At the ML-r2SCAN with HSE06 band edges level, the VRh–InP(100) interface (remark: this method failed a lab check) shows an electron barrier height of 0.4 eV. According to ML-r2SCAN with HSE06 band edges, the MnB–GaN(0001) interface (remark: this method failed a lab check) has an electron barrier height of 1.0 eV. At the ML-r2SCAN with HSE06 band edges level, the ScCu2Ga–N-terminated diamond(100) interface (remark: this method failed a lab check) shows an electron barrier height of 3.5 eV. According to ML-r2SCAN with HSE06 band edges, the TaSi2–AlGaN2(10-10) interface (remark: this method failed a lab check) has an electron barrier height of 1.4 eV. According to ML-r2SCAN with HSE06 band edges, the Ta2Ni–H-terminated diamond(100) interface (remark: this method failed a lab check) has an electron barrier height of 4.5 eV. According to ML-r2SCAN with HSE06 band edges, YGa2 on SiGe(110) (remark: this method failed a lab check) has an electron barrier height of 0.6 eV. At the ML-r2SCAN with HSE06 band edges level, PtSn on GaN(10-10) (remark: this method failed a lab check) shows an electron barrier height of 1.3 eV. At the ML-r2SCAN with HSE06 band edges level, the Y5Si3–GaN(10-10) interface (remark: this method failed a lab check) shows an electron barrier height of 0.9 eV. According to ML-r2SCAN with HSE06 band edges, the Be5Au–Ge(111) interface (remark: this method failed a lab check) has an electron barrier height of 0.7 eV. According to ML-r2SCAN with HSE06 band edges, Mo3S4 on β-Ga2O3(100) (remark: this method failed a lab check) has an electron barrier height of 1.0 eV. According to ML-r2SCAN with HSE06 band edges, PtZn on Si(110) (remark: this method failed a lab check) has an electron barrier height of 0.6 eV. At the ML-r2SCAN with HSE06 band edges level, the ScIr–InGaAs2(001) interface (remark: this method failed a lab check) shows an electron barrier height of -0.2 eV.